Tm2Mg2O7 (Fd-3m) by ML-r2SCAN => K_0 166 GPa
K2LiInAs2 (C2/c) by ML-r2SCAN => K_0 26.4 GPa
Sc3Ga3Al2 (Cmcm) by ML-r2SCAN => K_0 86 GPa
Ba3IrIn3Ge2 (P-62m) by ML-r2SCAN => K_0 46.1 GPa